Approximate values from a learned model

When AlAs1−xSbx (x = 0.875)/InxGa1−xAs (x = 0.8125), strained to GaSb (001) is calculated with ML-HSE06 + SOC (remark: this method failed a lab check), the CBO (In0.8125Ga0.1875As relative to AlAs0.125Sb0.875) is -1.35 eV. We ran ML-HSE06 + SOC on InxAl1−xN (x = 0.0625)/Mg0.1875Cd0.125Zn0.6875O, strained to Al0.5Ga0.5N (0001) (remark: this method failed a lab check) and found that its CBO (Mg0.1875Cd0.125Zn0.6875O relative to In0.0625Al0.9375N) is -1.43 eV. When AlxGa1−xAs (x = 0.625)/AlAs1−xPx (x = 0.5), strained to GaAs (001) is calculated with ML-HSE06 + SOC (remark: this method failed a lab check), the CBO (AlAs0.5P0.5 relative to Al0.625Ga0.375As) is -0.44 eV. We ran ML-HSE06 + SOC on In0.125Ga0.875As0.1875Sb0.8125/GaSb on InP(001) (remark: this method failed a lab check) and found that its CBO (GaSb relative to In0.125Ga0.875As0.1875Sb0.8125) is 0.26 eV. When Si0.53125Ge0.46875/Ge on Si0.75Ge0.25(110) is calculated with ML-HSE06 + SOC (remark: this method failed a lab check), the CBO (Ge relative to Si0.53125Ge0.46875) is 0.09 eV. We ran ML-HSE06 + SOC on InxAl1−xAs (x = 0.125)/In0.25Al0.75As0.875Sb0.125, strained to InP (001) (remark: this method failed a lab check) and found that its CBO (In0.25Al0.75As0.875Sb0.125 relative to In0.125Al0.875As) is 0.13 eV. We ran ML-HSE06 + SOC on Mg0.25Zn0.75O/GaN on GaN(0001) (remark: this method failed a lab check) and found that its CBO (GaN relative to Mg0.25Zn0.75O) is 0.01 eV. When InxGa1−xAs (x = 0.875)/InAs1−xPx (x = 0.5), strained to InAs0.5P0.5 (001) is calculated with ML-HSE06 + SOC (remark: this method failed a lab check), the CBO (InAs0.5P0.5 relative to In0.875Ga0.125As) is 0.23 eV. We ran ML-HSE06 + SOC on Si1−xGex (x = 0.53125)/In0.0625Ga0.9375As0.4375P0.5625, strained to GaAs (001) (remark: this method failed a lab check) and found that its CBO (In0.0625Ga0.9375As0.4375P0.5625 relative to Si0.46875Ge0.53125) is 0.41 eV. When Hg0.25Zn0.25Mg0.5S/In0.3125Al0.4375Ga0.25As0.3125P0.6875 on GaAs(110) is calculated with ML-HSE06 + SOC (remark: this method failed a lab check), the CBO (In0.3125Al0.4375Ga0.25As0.3125P0.6875 relative to Hg0.25Zn0.25Mg0.5S) is 0.53 eV. We ran ML-HSE06 + SOC on Hg0.5625Zn0.3125Mg0.125Se/In0.5625Al0.4375As0.875Sb0.125 on InP(001) (remark: this method failed a lab check) and found that its CBO (In0.5625Al0.4375As0.875Sb0.125 relative to Hg0.5625Zn0.3125Mg0.125Se) is 0.77 eV. We ran ML-HSE06 + SOC on InxAl1−xAs (x = 0.0625)/aluminum arsenide, strained to ZnSe (001) (remark: this method failed a lab check) and found that its CBO (AlAs relative to In0.0625Al0.9375As) is -0.03 eV. We ran ML-HSE06 + SOC on InxGa1−xAs (x = 0.3125)/InxGa1−xAs (x = 0.1875), strained to GaAs (001) (remark: this method failed a lab check) and found that its CBO (In0.1875Ga0.8125As relative to In0.3125Ga0.6875As) is 0.10 eV. We ran ML-HSE06 + SOC on zinc oxide/AlxGa1−xN (x = 0.125), strained to GaN (0001) (remark: this method failed a lab check) and found that its CBO (Al0.125Ga0.875N relative to ZnO) is 0.51 eV. We ran ML-HSE06 + SOC on germanium/Al0.5Ga0.5As0.9375P0.0625, strained to AlP (001) (remark: this method failed a lab check) and found that its CBO (Al0.5Ga0.5As0.9375P0.0625 relative to Ge) is -0.05 eV. We ran ML-HSE06 + SOC on In0.25Ga0.75N/In0.5625Ga0.4375N on Mg0.125Zn0.875O(10−10) (remark: this method failed a lab check) and found that its CBO (In0.5625Ga0.4375N relative to In0.25Ga0.75N) is -0.44 eV. We ran ML-HSE06 + SOC on In0.5625Al0.4375As0.75Sb0.25/In0.625Ga0.375As0.5625Sb0.4375, strained to In0.875Al0.125As (001) (remark: this method failed a lab check) and found that its CBO (In0.625Ga0.375As0.5625Sb0.4375 relative to In0.5625Al0.4375As0.75Sb0.25) is -0.32 eV. When indium arsenide/Si1−xGex (x = 0.34375), strained to Si (001) is calculated with ML-HSE06 + SOC (remark: this method failed a lab check), the CBO (Si0.65625Ge0.34375 relative to InAs) is 0.35 eV. We ran ML-HSE06 + SOC on AlAs1−xPx (x = 0.25)/Al0.25Ga0.75As0.5Sb0.5, strained to GaAs (001) (remark: this method failed a lab check) and found that its CBO (Al0.25Ga0.75As0.5Sb0.5 relative to AlAs0.75P0.25) is 0.35 eV. When InAs1−xPx (x = 0.875)/ZnxMg1−xS (x = 0.0625), strained to In0.625Al0.375As (001) is calculated with ML-HSE06 + SOC (remark: this method failed a lab check), the CBO (Zn0.0625Mg0.9375S relative to InAs0.125P0.875) is 0.95 eV. When InxAl1−xP (x = 0.3125)/gallium arsenide, strained to Ge (110) is calculated with ML-HSE06 + SOC (remark: this method failed a lab check), the CBO (GaAs relative to In0.3125Al0.6875P) is -0.05 eV. We ran ML-HSE06 + SOC on AlxGa1−xAs (x = 0.25)/AlAs1−xSbx (x = 0.5), strained to GaAs (001) (remark: this method failed a lab check) and found that its CBO (AlAs0.5Sb0.5 relative to Al0.25Ga0.75As) is -0.15 eV. We ran ML-HSE06 + SOC on CdxMg1−xTe (x = 0.75)/CdS1−xTex (x = 0.8125), strained to InSb (110) (remark: this method failed a lab check) and found that its CBO (CdS0.1875Te0.8125 relative to Cd0.75Mg0.25Te) is -0.53 eV. We ran ML-HSE06 + SOC on In0.125Al0.5Ga0.375As/In0.5625Al0.0625Ga0.375P, strained to Si0.5Ge0.5 (001) (remark: this method failed a lab check) and found that its CBO (In0.5625Al0.0625Ga0.375P relative to In0.125Al0.5Ga0.375As) is -0.12 eV.